Surrogate-model predictions

We ran ML-estimated r2SCAN+rVV10 on Sc(0001) on Ca-ended CaTiO3(010) (orthorhombic perovskite structure) (remark: this method failed a lab check: a work of adhesion's change between two substrates) and found that its work of separation is 1.77 J/m². We ran ML-estimated r2SCAN+rVV10 on Rb2SnCl6(111) with a Be(0001) overlayer (remark: this method failed a lab check: work of separation) and found that its work of separation is 0.2 J/m². When CuGaO2(01-12) with an InBi(001) overlayer is calculated with ML-estimated r2SCAN+rVV10 (remark: this method failed a lab check: work of separation), the work of separation is 0.49 J/m². We ran ML-estimated r2SCAN+rVV10 on LiGa(110) with a TaNi3(010) overlayer and found that its work of separation is 3.25 J/m². We ran ML-estimated r2SCAN+rVV10 on TiC(100) with a LaCu2(10-11) overlayer and found that its work of separation is 2.22 J/m². We ran ML-estimated r2SCAN+rVV10 on Ti(10-10) with a PdTe2(0001) overlayer and found that its work of separation is 3.03 J/m². When tetragonal ZrO2(100) with a LaMg3(110) overlayer is calculated with ML-estimated r2SCAN+rVV10 (remark: this method failed a lab check: work of separation), the work of separation is 1.62 J/m². When Cmc21 Si2N2O(100) on P4/nmm NdSF(001) is calculated with ML-estimated r2SCAN+rVV10, the work of separation is 1.79 J/m². When the Cu(111)/orthorhombic perovskite-structured NaTaO3(120) interface is calculated with ML-estimated r2SCAN+rVV10 (remark: this method failed a lab check: a work of adhesion's change between two substrates), the work of separation is 0.74 J/m². When PrNbO4(22-1) with a TbZn(100) overlayer is calculated with ML-estimated r2SCAN+rVV10 (remark: this method failed a lab check: work of separation), the work of separation is 2.01 J/m². When Ta2Si(101) with an IrSi(010) overlayer is calculated with ML-estimated r2SCAN+rVV10, the work of separation is 4.15 J/m². When TiS3(001) with a BaCl2(100) overlayer is calculated with ML-estimated r2SCAN+rVV10, the work of separation is 0.22 J/m². We ran ML-estimated r2SCAN+rVV10 on NbSe2(0001) with a TmAu(111) overlayer and found that its work of separation is 2.02 J/m². When Pm-3m ErMg(100) on Pm-3m Ti3AlC(100) is calculated with ML-estimated r2SCAN+rVV10, the work of separation is 2.63 J/m². When Pm-3m CsPbBr3(110) on Pnma LaInO3(001) is calculated with ML-estimated r2SCAN+rVV10, the work of separation is 0.75 J/m². We ran ML-estimated r2SCAN+rVV10 on hexagonal MoTe2(0001) with a LaRh2(110) overlayer (remark: this method failed a lab check: work of separation) and found that its work of separation is 1.32 J/m². When Sr3P2O8(0001) with a Zr2Ni(110) overlayer is calculated with ML-estimated r2SCAN+rVV10 (remark: this method failed a lab check: work of separation), the work of separation is 1.52 J/m². When R-3m Ba3P2O8(0001) on Fm-3m LiBr(110) is calculated with ML-estimated r2SCAN+rVV10, the work of separation is 0.27 J/m². When Pmc21 AlGaN2(010) [wurtzite (10-10)] on I4/mmm Sr4As2O(001) is calculated with ML-estimated r2SCAN+rVV10, the work of separation is 1.75 J/m². When SnF3(111) with a Pb(111) overlayer is calculated with ML-estimated r2SCAN+rVV10 (remark: this method failed a lab check: work of separation), the work of separation is 0.34 J/m². We ran ML-estimated r2SCAN+rVV10 on I4/mmm MoSi2(110) on I4/mcm AgAuF4(112) (remark: this method failed a lab check: work of separation) and found that its work of separation is 2.37 J/m². When GeSb2Te4(0001) with a Nb3Ge(100) overlayer is calculated with ML-estimated r2SCAN+rVV10 (remark: this method failed a lab check: work of separation), the work of separation is 2.27 J/m². When the Ti(0001)/V-terminated A15-structured V3Si(111) interface is calculated with ML-estimated r2SCAN+rVV10 (remark: this method has passed no lab check, and failed one on pairs that react), the work of separation is 4.44 J/m². We ran ML-estimated r2SCAN+rVV10 on the Ca(111)/SiO2(111) (α-cristobalite type) interface (remark: this method failed a lab check: a work of adhesion's change between two substrates) and found that its work of separation is 1.81 J/m².